Output of a DFT surrogate for materials that may not exist (not simulated directly):

crystal & space group & system & method & remark & result \\
\hline
monoclinic TiSnO$_{4}$ & Cm & substitutional N on the O site & ML-r²SCAN with HSE06 band edges & further charges may be stable & transition level ε(-/0) measured from the VBM 1.77 eV \\
NiSi$_{2}$ (110)–1L PdS$_{2}$ interface & - & - & ML-r²SCAN+rVV10 with HSE06 band edges & this method failed a lab check & Schottky barrier height for electrons 0.68 eV \\
cubic YPt$_{3}$ (110) on top of trigonal Sb$_{2}$Te (0001) & - & - & ML-r²SCAN+rVV10 & this method failed a lab check & work of separation 2.52 J/m² \\
CaBr2 & P-1 & - & ML-r²SCAN, averaged at 300 K, over all directions & - & average effective mass of holes 2.24 m0 \\
tetragonal Ba$_{8}$PrTa$_{7}$Bi$_{8}$ & I4/mmm & - & ML-r²SCAN+rVV10 & - & modulus of rigidity (G) 19.8 GPa \\
triclinic Mg$_{2}$VO(PO$_{4}$)$_{2}$ & P$\bar{1}$ & - & ML-r²SCAN+U & - & m$_{h}$* 11.3 m0 \\
orthorhombic Sc$_{2}$Te$_{3}$ (001)/rhombohedral InF$_{3}$ (10$\bar{1}$4) & - & - & ML-r²SCAN+rVV10 with HSE06 band edges & - & valence band step from InF$_{3}$ to Sc$_{2}$Te$_{3}$ 5.88 eV \\
PaTa7V7Ga7Ge8 & R3 & - & ML-DFT (r2SCAN) & - & Drude plasma energy ħΩ_p 1.92 eV \\